About these data: all values are estimated by a machine-learned model of the named method and are neither calculated nor measured. Some random noise has been added.

The neutral binding energy (referenced to the two isolated neutral defects, positive if pairing is favoured) for substitutional Li on the Zn site and a single Sb atom replacing Ga side by side in crystalline InGaZnO4, with Ga and Zn ordered in rows, according to estimated HSE06, is 3.37 eV.
The entry for the Ag(111)/rutile-type RuO2(110) boundary decorated with 6.8 H atoms per square nanometre (remark: this method has passed no lab check, and failed one on pairs that react) records the estimated r2SCAN+rVV10 interfacial work of separation as about 1.1 J/m².
In this work, the energy of segregation (dopant at the optimal interface site minus dopant in the semiconductor) for the Ta_i defect in the interfacial region of amorphous Ho2Si2O7/Si(001) (remark: an idealized interface; a learned potential made the glass) at the estimated r2SCAN level is about -0.6 eV.
What does estimated HSE06 give for the defect-defect binding energy of an extra N atom on the monolayer next to an added Nb atom on top of the layer in monolayer WS2 (remark: all defects neutral)? about 4.47 eV.
The table lists the estimated HSE06 defect-pair binding energy (all species neutral, positive for attraction) for the nearest-neighbour configuration of substitutional Br on the O site and the Zr_Zn substitutional defect in crystalline InGaZnO4, with Ga and Zn ordered in rows as -1.0 eV.
